All values below are estimates from a machine-learned model of what the named method would give, not calculations or measurements. Some random noise has been added.

Going by ML-estimated HSE06 hybrid DFT, the binding energy Eb (neutral defects, > 0 is attractive) for Br on Si's site next to Re on Ge's site in zinc-blende SiGe (F-43m, an ordered alloy) should be about 1.7 eV.
Checked the ML-estimated HSE06 hybrid DFT trap binding energy (last interstitial only, all species neutral, positive if trapped) for the complex formed when the O_i defect joins a single As2V defect in diamond-cubic germanium and got 2.2 eV.
The ML-estimated HSE06 hybrid DFT pair binding energy (> 0 is attractive) for neutral defects for the Hf_Ge–S_i pair in zincblende Si0.5Ge0.5 (an ordered alloy) is 2.2 eV.
With the ML-estimated HSE06 hybrid DFT functional, the E_bind for neutral defects (> 0 is attractive) for Pt on Si's site next to Se on Ge's site in zinc-blende SiGe (F-43m, an ordered alloy) works out to 2.1 eV.
In this work, the overall cluster binding energy (all species neutral, positive when more stable than the fully separated parts) for a vacancy whose nearest neighbours include two Sn and one S in diamond-cubic germanium at the ML-estimated HSE06 hybrid DFT level is 3.6 eV.
Result for the B(i)–Nb(i) center in zinc-blende Si0.5Ge0.5 (ordered arrangement of the alloy atoms), ML-estimated HSE06 hybrid DFT level, binding energy Eb for neutral defects (positive if bound): 1.59 eV.
The ML-estimated HSE06 hybrid DFT result for the binding energy (neutral defects, energy cost of separating the pair) of a Bi dopant on a Si site neighboring a Sb dopant on a Ge site in zinc-blende SiGe (#216, chemically ordered alloy) is 0.3 eV.
In this work, the interstitial trapping energy (energy before capture minus energy after, neutral charge states throughout) for Si containing the Zr_i defect attached to the SV complex at the ML-estimated HSE06 hybrid DFT level is about 2.7 eV.
Q: What is the ML-estimated HSE06 hybrid DFT binding energy (neutral defects, > 0 is attractive) for Pd on Si's site next to interstitial Ru in diamond cubic Si (Fd-3m)? A: 1.8 eV.
Note that the ML-estimated HSE06 hybrid DFT neutral-interstitial binding energy for one Co atom in an interstitial position held at the vacancy-dopant cluster P2V in diamond-cubic Ge (Fd-3m) is about 4.0 eV.
If you need the complex binding energy (neutral defects, energy cost of separating the pair) for a complex of a Ca dopant on a Ge site and a La dopant on a Ge site in zinc-blende Si₀.₅Ge₀.₅ (an ordered alloy), ML-estimated HSE06 hybrid DFT gives 1.62 eV.
Going by ML-estimated HSE06 hybrid DFT, the binding energy (positive if they attract) (between neutral defects) for tantalum in an interstitial position paired with a substitutional palladium dopant in silicon-I should be 2.0 eV.
With exchange and correlation described by ML-estimated HSE06 hybrid DFT, the association energy (neutral defects, positive = bound) for a scandium–manganese defect pair (Scᵢ–Mnᵢ) in Si-I is 1.14 eV.
In ML-estimated HSE06 hybrid DFT, the binding energy for neutral defects (energy released on pairing) associated with the (Sc_Ge–Al_Ge) defect complex in zinc blende SiGe (an ordered alloy) is 0.5 eV.
Within the ML-estimated HSE06 hybrid DFT approximation, the incremental interstitial binding energy for an extra vanadium atom between lattice sites trapped by a monovacancy with one Se substituted in its first shell in diamond-cubic Ge (Fd3̄m) (remark: all defects neutral) takes the value 3.1 eV.
At the ML-estimated HSE06 hybrid DFT level, the vacancy-dopant cluster binding energy (amount by which the neutral cluster lies below all its isolated neutral parts) for the MgSbV cluster in diamond cubic Si (Fd-3m) is 4.57 eV.
